Estimates for ideal, clean interfaces

ML-estimated r2SCAN+rVV10 predicts that Fm-3m Pt(111) on Fm-3m Ba2MgWO6(100) (remark: this method failed a lab check: work of separation) has an interface separation energy of 1.23 J m-2.
ML-estimated r2SCAN+rVV10 predicts that hexagonal CrSb (10-10) grown on chalcopyrite MgGeAs2 (100) (remark: this method failed a lab check: work of separation) has an interface separation energy of 1.01 J m-2.
ML-estimated r2SCAN+rVV10 predicts that tetragonal AuI (001) grown on cubic NaCl (100) has an interface separation energy of 0.17 J m-2.
ML-estimated r2SCAN+rVV10 gives cubic MgAu (111) grown on trigonal AgScSe2 (0001) (remark: this method failed a lab check: work of separation) an interface separation energy of 1.75 J m-2.
ML-estimated r2SCAN+rVV10 predicts that fcc Th (111) grown on rhombohedral B13C2 (0001) has an interface separation energy of 4.04 J m-2.
ML-estimated r2SCAN+rVV10 gives Fm-3m SrS(100) on Pca21 PtGeSe(100) an interface separation energy of 0.77 J m-2.
ML-estimated r2SCAN+rVV10 predicts that C40 TaGe2 (0001) grown on trigonal Ta2C (0001) has an interface separation energy of 4.68 J m-2.
ML-estimated r2SCAN+rVV10 predicts that Fd-3m CoCr2O4(100) on P-421m BaTe3(001) has an interface separation energy of 1.34 J m-2.
ML-estimated r2SCAN+rVV10 predicts that cubic TaIr3 (100) grown on rock-salt LiF (100) (remark: this method failed a lab check: work of separation) has an interface separation energy of 1.01 J m-2.
ML-estimated r2SCAN+rVV10 predicts that rutile CoF2 (101) grown on cubic CuI (110) has an interface separation energy of 0.25 J m-2.
ML-estimated r2SCAN+rVV10 predicts that rhombohedral MoB2 (10-14) grown on cubic TiC (100) has an interface separation energy of 2.93 J m-2.
ML-estimated r2SCAN+rVV10 gives tetragonal Ir3Si (101) grown on rhombohedral SmSI (0001) (remark: this method failed a lab check: work of separation) an interface separation energy of 0.61 J m-2.
ML-estimated r2SCAN+rVV10 gives Pm-3m VIr3(100) on Pm-3m LiTl(100) an interface separation energy of 2.93 J m-2.
ML-estimated r2SCAN+rVV10 gives I4/mcm Co2B(101) on P4/mbm Mo3B2(100) an interface separation energy of 4.56 J m-2.
ML-estimated r2SCAN+rVV10 gives I4/mmm La2BiO2(101) on Ama2 Sr2SnS4(010) (remark: this method failed a lab check: work of separation) an interface separation energy of 1.09 J m-2.
ML-estimated r2SCAN+rVV10 predicts that hexagonal PtSb (10-10) grown on cubic GaAs (110) (remark: this method failed a lab check: work of separation) has an interface separation energy of 1.13 J m-2.
ML-estimated r2SCAN+rVV10 gives monoclinic Ir4Si5 (001) grown on orthorhombic CuTe (001) an interface separation energy of 0.85 J m-2.
ML-estimated r2SCAN+rVV10 gives CsCl-type TbZn (110) grown on tetragonal Ba4Sb2O (001) (remark: this method failed a lab check: work of separation) an interface separation energy of 1.08 J m-2.
ML-estimated r2SCAN+rVV10 predicts that tetragonal Cr5B3 (101) grown on cubic CsPbCl3 (100) (remark: this method failed a lab check: work of separation) has an interface separation energy of 1.47 J m-2.
ML-estimated r2SCAN+rVV10 gives C15 ScNi2 (111) grown on cubic LaSe (100) an interface separation energy of 2.18 J m-2.
ML-estimated r2SCAN+rVV10 predicts that L21 Co2FeAl (110) grown on hexagonal NbN (10-10) has an interface separation energy of 2.78 J m-2.
ML-estimated r2SCAN+rVV10 gives orthorhombic Pd3Te2 (010) grown on orthorhombic GeF2 (100) (remark: this method failed a lab check: work of separation) an interface separation energy of 0.58 J m-2.
ML-estimated r2SCAN+rVV10 gives rhombohedral LaCuO3 (10-14) grown on zinc-blende ZnTe (110) (remark: this method failed a lab check: work of separation) an interface separation energy of 0.8 J m-2.
ML-estimated r2SCAN+rVV10 predicts that tetragonal Ca4Sb2O (001) grown on orthorhombic BaCl2 (100) has an interface separation energy of 0.59 J m-2.
ML-estimated r2SCAN+rVV10 predicts that P63/mmc Re(10-11) on R-3m CaCN2(01-12) (remark: this method failed a lab check: work of separation) has an interface separation energy of 1.19 J m-2.
ML-estimated r2SCAN+rVV10 predicts that rhombohedral Cs2O (0001) grown on hexagonal MoS2 (0001) has an interface separation energy of 0.42 J m-2.
ML-estimated r2SCAN+rVV10 predicts that tetragonal SnO2 (100) grown on cubic Na2Se (111) has an interface separation energy of 0.62 J m-2.
ML-estimated r2SCAN+rVV10 predicts that B2 HoRh (111) grown on rhombohedral ZnGeO3 (0001) (remark: this method failed a lab check: work of separation) has an interface separation energy of 2.94 J m-2.
ML-estimated r2SCAN+rVV10 predicts that WC-type ZrTe (10-11) grown on hexagonal Dy (10-11) has an interface separation energy of 2.15 J m-2.
ML-estimated r2SCAN+rVV10 predicts that orthorhombic BaBr2 (101) grown on monoclinic MgV2O6 (10-1) has an interface separation energy of 0.37 J m-2.
ML-estimated r2SCAN+rVV10 predicts that Im-3m Nb(110) on Pbam Ti9Se2(100) has an interface separation energy of 3.99 J m-2.
ML-estimated r2SCAN+rVV10 predicts that Pm-3m ZrRh3(111) on Pm-3m ScPt(111) has an interface separation energy of 3.5 J m-2.